The following values are all machine-learning estimates of the named functional's results, rather than calculations or measurements. Some random noise has been added.

In the case of RhIn on Si(100) with substitutional Se on the Si site at the interface (remark: an idealized interface), the bulk-to-interface segregation energy from ML-predicted r²SCAN is -1.9 eV.
As for the Mg (hcp)/Si(110) heterointerface hosting substitutional Ge on the Si site (remark: an idealized interface), the segregation energy (minimum dopant energy over interface sites minus its energy within the semiconductor) with ML-predicted r²SCAN comes out at -0.1 eV.
In the case of the F_i defect at the boundary between Si(111) and a film of Li (bcc) (remark: an idealized interface), the segregation energy (best interface site versus semiconductor bulk, negative values favour pile-up) from ML-predicted r²SCAN is about -4.7 eV.
When a defect pair of Sr at the Ga position and interstitial Na in zinc-blende gallium(III) phosphide (F-43m) is treated with ML-predicted HSE06, the binding energy (positive if they attract) (between neutral defects) is about 2.80 eV.
